The following values are all machine-learning estimates of the named functional's results, rather than calculations or measurements. Some random noise has been added.

According to ML-r2SCAN, the interfacial work of separation (both surfaces relaxed, impurity retained by the one that binds it more strongly) for a layer of Ir(111) on a substrate of M′-fergusonite-type YTaO4(010) with a sheet density of 7.5e14 H atoms per cm² sandwiched between them (remark: not checked against measurements) equals 0.26 J/m2.
Property: pair stabilization energy (energy saved by combining two neutral defects into a neutral complex); system: Co at a site normally held by Si with the Cd-on-Ge substitution as its nearest neighbour in SiGe, ordered as zinc blende (the real alloy is random); ML-HSE06 value: 0.2 eV.
Going by ML-HSE06, the pair stabilization energy (energy saved by combining two neutral defects into a neutral complex) for the first-neighbour pair formed by B at an interstitial site and the Cd-on-Sc substitution in Sc2O3 should be 5.5 eV.
The relaxed separation energy per unit area for a layer of Pd(111) on a substrate of olivine-type BeAl2O4(100) with H at a dose of 1.2e15 cm^-2 sandwiched between them (remark: this method failed a lab check: a work of adhesion's change between two substrates), according to ML-r2SCAN+rVV10, is about 1.5 J/m2.
Method: ML-HSE06; property: binding energy (cost of moving the two defects far apart, all species neutral); structure: the 1NN complex of the Be_Si substitutional defect with substitutional La on the Ge site in SiGe, ordered as zinc blende (the real alloy is random); value: 1.8 eV.
At the ML-r2SCAN level, the work of separation after relaxation for Cu3Au(111) on Co2Si-type Ni2Si(101) with 7.4 F atoms per square nanometre between them (remark: not checked against measurements) is 0.6 J/m2.
Next is Al occupying one Si site at the interface between Yb3Ge5 and Si(111) (remark: an idealized interface), where ML-r2SCAN puts the interface segregation energy (lowest-energy interface site minus semiconductor bulk site) at -0.8 eV.
Checked the ML-HSE06 defect-pair binding energy for the nearest-neighbour configuration of the Mo_i defect and Ta occupying one Y site in Y2O3 (Ia-3) (remark: all defects neutral) and got 1.2 eV.
We consider P occupying one Sn site next to one Mo atom in place of a host Sn atom in SnO, for which the ML-HSE06 neutral-pair binding energy is 0.6 eV.
If you need the association energy (energy released on pairing, with all species neutral) for substitutional As on the S site in the first coordination shell of Sn occupying one W site in monolayer WS2, ML-HSE06 gives about 0.9 eV.
The ML-HSE06 prediction for the pairwise binding energy of an extra Ni atom between lattice sites and As substituting for Hf on neighbouring sites in polar orthorhombic HfO2 (remark: all defects neutral) is 2.18 eV.
When a complex of an interstitial Mo atom and a substitutional H atom at nearest-neighbour separation in germanium (remark: all defects neutral) is treated with ML-HSE06, the defect-defect binding energy is 2.4 eV.
For the relaxed work of adhesion for a film of Be(0001) on KBr(110) (rock salt structure) with 5.5e14 S atoms per square centimetre at the interface (remark: this method failed a lab check: a work of adhesion's change between two substrates), the ML-r2SCAN+rVV10 value is 0.3 J/m².
Next is substitutional Zn on the Si site at an interface site in the amorphous ErLaO3/Si(001) stack (remark: an idealized interface; a learned potential made the glass), where ML-r2SCAN puts the energy of segregation (dopant at the optimal interface site minus dopant in the semiconductor) at about -0.35 eV.
Modelling an extra Co atom between lattice sites with Si substituting for W as its nearest neighbour in WS2 (P63/mmc) with ML-HSE06, one finds that the defect-pair binding energy (all species neutral, positive for attraction) is 2.1 eV.
The dopant segregation energy (best interface site relative to the semiconductor interior, negative if the interface is preferred) that ML-r2SCAN assigns to the vanadium interstitial at the buried interface of amorphous AlO1.29N0.14-covered Si(001) (remark: an idealized interface; a learned potential made the glass) is -0.1 eV.
Applied to one Cu atom in an interstitial position and Li at an interstitial site on neighbouring sites in 4H-SiC (remark: all defects neutral), ML-HSE06 gives the defect-defect binding energy as 1.0 eV.
Within the ML-r2SCAN approximation, the impurity-modified work of separation for Mo(110) bonded to tetragonal zirconia-type ZrO2(101) with S at 0.80 monolayer coverage in between (remark: not checked against measurements) takes the value about 0.1 J/m².
